# Output of a DFT surrogate for real and hypothetical materials (not simulated directly)

When a-Ti–La–Hf–O (23.4 at.% Ti, 6.2 at.% La, 4.8 at.% Hf and 65.6 at.% O) is calculated with ML-r²SCAN+rVV10 (remark: a learned potential made the glass), the formation energy is -3.50 eV/atom.

When single-layer platinum diselenide supported on cadmium (10-10) is calculated with ML-r²SCAN+rVV10, the unrelaxed work of separation is 0.50 J/m².

We ran ML-r2SCAN meta-GGA on a (0001) slab of Hf2AsPS2 (P6/mmm) and found that its surface energy is 0.13 J/m².

When R-3m Bi(0001) on P63mc GaN(10-10) is calculated with ML-r²SCAN+rVV10 with HSE06 band edges (remark: this method failed a lab check), the electron barrier is 1.32 eV.

When the (131) surface of Fr2NbCrB9W2 (Cmcm) is calculated with ML-r2SCAN meta-GGA, the adsorption energy of CO by r2SCAN is -1.95 eV.

We ran ML-r2SCAN meta-GGA on La2PH2Br (P2_1/c) and found that its electron effective mass is 0.75 electron masses.

When palladium monosilicide (101) (Pnma) on top of copper gallium oxide (01-12) (R-3m) is calculated with ML-r²SCAN+rVV10 with HSE06 band edges (remark: this method failed a lab check), the electron barrier is 0.99 eV.

We ran ML-r²SCAN+rVV10 with HSE06 band edges on single-layer phosphorene supported on iridium oxide (110) (remark: this method failed a lab check) and found that its electron barrier is 0.30 eV.

When Zn0.25Cd0.75S0.5Se0.5/InAlP (In content 68.75%) on GaAs(110) is calculated with ML-HSE06 + SOC (remark: this method failed a lab check), the hole barrier from the first layer into the second is -0.45 eV.

We ran ML-r2SCAN meta-GGA on a (2 1 1) slab of PdAg7 (Fm-3m) and found that its surface energy is 1.15 J/m².

We ran ML-r2SCAN meta-GGA on a (0 1 0) slab of ordered Sn0.5Ge0.5Se (Pmc2_1) and found that its ionization energy is 4.74 eV.

When YBiO2Se (Cmcm) is calculated with ML-HSE06 hybrid DFT, the electronic permittivity is 6.45.

When Ba4ScIn3Pt (Cmmm) is calculated with ML-r2SCAN meta-GGA (remark: without LO-TO splitting), the highest zone-center phonon is 201 cm⁻¹.

When RhInSi3P4 (P1) is calculated with ML-r2SCAN meta-GGA, the electronic permittivity by r2SCAN is 14.8.

When KY7S14 (R-3) is calculated with ML-r²SCAN+rVV10, the shear modulus is 20.3 GPa.

We ran ML-r²SCAN+rVV10 on lithium (110) deposited on yttrium fluoride (010) (remark: this method failed a lab check) and found that its work of separation is 0.47 J/m².

When Nb8GaC4 (C2/m) is calculated with ML-r2SCAN meta-GGA, the plasma frequency is 2.75 eV.

We ran ML-r²SCAN, quasi-harmonic to first order on Y5As3 (Pnma) and found that its mean linear thermal expansion at 300 K by r2SCAN is 11.2 10⁻⁶/K.

We ran ML-PBE0 on K8Ag8Pb7SnF48 (P312) and found that its predicted band gap is 3.26 eV.

We ran ML-r2SCAN meta-GGA on a (0 0 1) slab of Li3Ag2AuCr4Al2O12 (Cmcm) and found that its ionization energy is 3.75 eV.

We ran ML-r2SCAN meta-GGA on a (0 0 1) slab of Ca4Cu3In (Amm2) and found that its adsorption energy of H by r2SCAN is -0.56 eV.

When lanthanum (111) deposited on lanthanum oxychloride (001) is calculated with ML-r²SCAN+rVV10 with HSE06 band edges, the electron barrier is 0.79 eV.

We ran ML-r²SCAN+rVV10 on Sr2CoZrSe5 (Cmc2_1) and found that its hole mass is 1.82 m_e.

We ran ML-r²SCAN+rVV10 with HSE06 band edges on O on Te's site in ZrGeTe4 (Cmc21) (in the growth that favours it most) (remark: further charges may be stable) and found that its formation energy with Fermi level in mid gap is 1.53 eV.

When a-HfO2 with a crystalline Ir3Sc metal gate is calculated with ML-r2SCAN meta-GGA (remark: a learned potential made the glass), the unrelaxed work of separation is 3.55 J/m².

We ran an ML model of a learned potential on a-AsSeS (atomic ratio As:Se:S = 6:9:85) and found that its density is 2.30 g/cm³.

When the (001) surface of Pt2AuAl (P4/nmm) is calculated with ML-r2SCAN meta-GGA, the work function is 5.14 eV.

When Ag2SeBr4 (I-42m) is calculated with ML-r2SCAN meta-GGA, the bulk modulus is 12.5 GPa.

When Sr2Pd3Ge4 (I4/mmm) is calculated with ML-r²SCAN+rVV10, the plasma frequency is 4.39 eV.

We ran ML-HSE06 hybrid DFT on a Cs vacancy defect in CsLa3O5 (Pnma) (remark: further charges may be stable) and found that its transition level above valence band (+1/0) is 0.53 eV.

When BaHf0.75Ge0.25O3/LaAl0.5Y0.5O3 on PrScO3(001) is calculated with an ML model of a dielectric-dependent hybrid + SOC (remark: this method failed a lab check), the hole barrier from the first layer into the second is -0.38 eV.

We ran ML-r2SCAN meta-GGA on Te2H33C22 (P-1) and found that its electronic permittivity is 3.36.